# Surrogate-model predictions for possibly hypothetical materials (not simulated directly)

We ran ML-DFT (r2SCAN) on Zn3Cu2RhY3 [P-62m] and found that its predicted bandgap is 0.0 eV.
We ran ML-r2SCAN+rVV10 on Ca2SiSe4 [P2_1/m] (300 K) and found that its lattice thermal conductivity without isotope scattering is 0.9 W/m-K.
We ran ML-RPBE on a (110)-oriented Ag2RhSr4 surface [C2/m] and found that its S adsorption energy (RPBE) is -2.6 eV.
When a Va_{Na}^{0} center in Sn8YCe7Na8 [P4/mmm] (μ_Na at the Na-rich limit) is calculated with ML-DFT (r2SCAN), the formation enthalpy is 0.5 eV.
We ran an ML model of a dielectric-dependent hybrid+SOC on Sr0.5Pb0.5TiO3/YSc0.5In0.5O3 on SrZr0.5Sn0.5O3(001) (remark: this method failed a lab check) and found that its conduction band offset (YSc0.5In0.5O3 relative to Sr0.5Pb0.5TiO3) is 2.7 eV.
When amorphous Si0.6Pr0.4O1.8 on 4H-SiC is calculated with ML-r2SCAN with hybrid band edges (remark: a learned potential made the glass; this method failed a lab check; 4f levels left out), the conduction band offset (Si0.6Pr0.4O1.8 relative to 4H-SiC) is 1.9 eV.
When BiMg23Zr6 [Fm-3m] is calculated with ML-r2SCAN, quasi-harmonic to first order, the direction-averaged linear expansion coefficient αL(300 K) computed with the r2SCAN functional is 15 ppm/°C.
When Sc2TeSe2 [C2/m] is calculated with ML-r2SCAN+rVV10, the E_f is -1.8 eV/atom.
We ran ML-r2SCAN+rVV10 on amorphous Si84Sr16 oxynitride with 56% N (remark: a learned potential made the glass) and found that its mass density (ρ) is 3.1 g/cc.
We ran ML-r2SCAN+rVV10 on GaPSe2S2 [P1] (remark: without LO-TO splitting) and found that its maximum zone-center phonon frequency (no LO-TO splitting) is 524 cm-1.
We ran ML-DFT (r2SCAN) on In and Nb on each other's sites in InNbO4 [P2/c] (charge: 0) and found that its antisite pair formation energy (nearby sites) is 1.2 eV.
We ran ML-r2SCAN+rVV10 on orthorhombic GeSe(100) on monoclinic HfZrO4(001) [ferroelectric hafnia (100)] (remark: this method failed a lab check) and found that its work of separation per unit area is 0.4 J/m^2.
When a (010)-oriented PdAsS surface [Pmn2_1] is calculated with ML-DFT-PBEsol, the electron work function is 5.2 eV.
We ran ML-hybrid DFT (HSE06) on Pr3InO6 [Cmc21] (remark: 4f levels left out) and found that its predicted bandgap is 4.0 eV.
We ran ML-r2SCAN+rVV10 on a-In14Sb37Se49 (remark: a learned potential made the glass) and found that its mass density (ρ) is 5.6 g/cc.
When BiNi2 [P-62m] is calculated with ML-DFT (r2SCAN), the direction-averaged coefficient of linear thermal expansion (CLTE) at room temperature is 19 ppm/°C.
We ran ML-r2SCAN with HSE06 band edges on a Va_{F} center in TaCaF7 [Pa-3] (remark: further charges may be stable) and found that its donor level (1+/0) above Ev is 6.6 eV.
We ran ML-HSE06+SOC on the Ga0.75Al0.25As/Ga0.5625Al0.4375As heterojunction on GaSb(001) (remark: this method failed a lab check) and found that its conduction band offset (Al0.4375Ga0.5625As relative to Al0.25Ga0.75As) is 0.2 eV.
We ran ML-DFT (r2SCAN) on Hf3Mg5C8 [R-3m] and found that its predicted bandgap is 0.0 eV.
When amorphous MgO/CaO-doped SiO2 (14 mol% MgO and 10 mol% CaO) is calculated with ML-r2SCAN with HSE06's shift (remark: a learned potential made the glass; this method failed a lab check), the predicted E_Tauc is 6.7 eV.
We ran ML-DFT (r2SCAN) on TmAu3Mg7 [P4/mmm] and found that its room-temperature resistivity is 14 uOhm cm.
When a Va_{In}^{0} center in In7Mg2Ba3 [R-3m] (μ_In at the In-rich limit) is calculated with ML-DFT (r2SCAN), the formation enthalpy is 0.8 eV.
When a-Si0.75Zr0.15Ge0.1O2 is calculated with ML-DFT (r2SCAN) (remark: a learned potential made the glass), the εs is 5.1.
We ran ML-r2SCAN+rVV10 on a Cu(001) coating on N-terminated antiperovskite-type Ti3AlN(001) (remark: this method failed a lab check) and found that its interface separation energy is 2.9 J/m^2.
When ML PbI2/VTe2 is calculated with ML-r2SCAN+rVV10 with HSE06 band edges (remark: this method failed a lab check), the Schottky barrier height for electrons is 0.6 eV.
We ran ML-r2SCAN+rVV10 on tetragonal Cu2ZnGeS4(001) on cubic NaCl(100) (remark: this method failed a lab check) and found that its work of separation per unit area is 0.4 J/m^2.
When the ReB2/AlN(10-10) metal-semiconductor junction is calculated with ML-r2SCAN with HSE06 band edges (remark: this method failed a lab check), the Schottky barrier height for electrons is 2.4 eV.
We ran ML-DFT (r2SCAN) on the a-SiO2/a-HfO2 heterostructure with a ternary oxide interlayer of 75 cation% Ac and 25 cation% Ge (remark: a learned potential made the glass; this method failed a lab check; the HfO2 is largely crystalline) and found that its ΔVt is -0.53 V.
We ran ML-r2SCAN with HSE06 band edges on P on C's site in Al5C3N [P63mc] (remark: further charges may be stable) and found that its donor level (1+/0) above Ev is 1.7 eV.
We ran ML-DFT (r2SCAN) on the (012) surface of Zr4FeN2 [Cmcm] and found that its γ_surf is 2.0 J/m^2.
When the SrSn0.5Hf0.5O3/SrSn0.25Zr0.75O3 heterojunction on PbSnO3(001) is calculated with an ML model of a dielectric-dependent hybrid+SOC (remark: this method failed a lab check), the valence band offset (SrHf0.5Sn0.5O3 relative to SrZr0.75Sn0.25O3) is -0.1 eV.
When Gd(N2O4)Br·3H2O [P2_1/c] is calculated with ML-hybrid DFT (HSE06), the predicted bandgap is 5.2 eV.